These calculated values have been blurred a little, so none is exact

Within approximate hybrid DFT (HSE06), an interstitial N atom next to an interstitial H atom (N$_{\mathrm{i}}$–H$_{\mathrm{i}}$) in monoclinic HfO$_{2}$ (P2$_{1}$/c, No. 14) (remark: H_i–N_i can rearrange into a lower defect; N_i can rearrange into a lower defect) is found to have an E$_{bind}$ (energy released on pairing) for (H$_{\mathrm{i}}$–N$_{\mathrm{i}}$)$^{3+}$ formed from H$_{\mathrm{i}}^{+}$ + N$_{\mathrm{i}}^{2+}$ of -0.72 eV.

Within approximate hybrid DFT (HSE06), La on Al's site next to Si on Al's site in alpha-Al2O3 (R-3c) is found to have an E$_{bind}$ (energy released on pairing) for (La$_{\mathrm{Al}}$–Si$_{\mathrm{Al}}$)$^{2+}$ formed from La$_{\mathrm{Al}}^{+}$ + Si$_{\mathrm{Al}}^{+}$ of 0.05 eV.